Estimates for ideal, clean interfaces

1. P42/mnm RuO2(100) on Fm-3m ZrO2(110): ML-r2SCAN+rVV10 (remark: this method failed a lab check: work of separation) interfacial work of separation 1.49 J m⁻²